Estimated by a model fitted to DFT

- Cmcm Pd3S(001) on Fm-3m Au(110): ML-estimated r²SCAN+rVV10 work of separation 2.66 J/m²
- Ni3C(01-12) (R-3c) with a WP2(010) (Cmc2_1) overlayer: ML-estimated r²SCAN+rVV10 work of separation 3.23 J/m²
- AlSb(111)A (F-43m) with an InP(111)B (F-43m) overlayer: ML-estimated r²SCAN+rVV10 work of separation 2.26 J/m²
- Pd(111) (Fm-3m) with a CoSn2(110) (I4/mcm) overlayer: ML-estimated r²SCAN+rVV10 work of separation 3.08 J/m²
- Cmcm Ta3N5(001) on I4/mmm RbAgO(101): ML-estimated r²SCAN+rVV10 work of separation 1.18 J/m²
- AlTaO4(010) (Pbcn) with a BAsO4(100) (I-4) overlayer: ML-estimated r²SCAN+rVV10 work of separation 0.66 J/m²
- Te2O5(001) (P2_1) with a Ta3AlC2(0001) (P6_3/mmc) overlayer: ML-estimated r²SCAN+rVV10 (remark: this method failed a lab check: work of separation) work of separation 3.46 J/m²
- ScPt3(100) (Pm-3m) with a HfH2(112) (I4/mmm) overlayer: ML-estimated r²SCAN+rVV10 work of separation 3.87 J/m²
- HfPdSn(100) (F-43m) with a TaN(11-20) (P-62m) overlayer: ML-estimated r²SCAN+rVV10 (remark: this method failed a lab check: work of separation) work of separation 2.6 J/m²
- HfGeO4(112) (I4_1/a) with a TiRe(110) (Pm-3m) overlayer: ML-estimated r²SCAN+rVV10 (remark: this method failed a lab check: work of separation) work of separation 3.14 J/m²
- Ta5Ge3(110) (I4/mcm) with a MgAg(100) (Pm-3m) overlayer: ML-estimated r²SCAN+rVV10 work of separation 2.52 J/m²
- TiB(001) (Pnma) with a Ti5Si4(101) (P4_12_12) overlayer: ML-estimated r²SCAN+rVV10 work of separation 4.23 J/m²
- Bi4Te3(10-14) (R-3m) with a Ni2Si(101) (Pnma) overlayer: ML-estimated r²SCAN+rVV10 (remark: this method failed a lab check: work of separation) work of separation 1.63 J/m²
- P-421c Pd4Se(100) on I-42d MgSiAs2(100): ML-estimated r²SCAN+rVV10 (remark: this method failed a lab check: work of separation) work of separation 2.87 J/m²
- Ni3C(01-12) (R-3c) with a LuMg(100) (Pm-3m) overlayer: ML-estimated r²SCAN+rVV10 work of separation 4.46 J/m²
- Ti5Se4(110) (I4/m) with a VIr3(100) (Pm-3m) overlayer: ML-estimated r²SCAN+rVV10 work of separation 2.76 J/m²
- P63/mmc Nb2AlC(0001) on P21/c Sr2B2O5(001): ML-estimated r²SCAN+rVV10 (remark: this method failed a lab check: work of separation) work of separation 1.34 J/m²
- YRh2(100) (Fd-3m) with a Ta4AlC3(0001) (P6_3/mmc) overlayer: ML-estimated r²SCAN+rVV10 work of separation 4.34 J/m²
- NaTlO2(10-14) (R-3m) with a Cs2TeBr6(100) (Fm-3m) overlayer: ML-estimated r²SCAN+rVV10 work of separation 0.2 J/m²
- RuSi(110) (caesium chloride structure)/K(110) interface: ML-estimated r²SCAN+rVV10 (remark: this method has passed no lab check, and failed one on pairs that react) work of separation 1.14 J/m²
- Fddd TiSi2(001) on P6/mmm NbB2(0001): ML-estimated r²SCAN+rVV10 work of separation 4.81 J/m²
- P31c Ge3N4(10-10) on P4/nmm BiOBr(001): ML-estimated r²SCAN+rVV10 work of separation 0.38 J/m²
- B6P(0001) (R-3m) with a LaYO3(110) (Pnma) overlayer: ML-estimated r²SCAN+rVV10 work of separation 2.75 J/m²
- Cmcm SnSe(010) on I41/a HfGeO4(001): ML-estimated r²SCAN+rVV10 work of separation 0.34 J/m²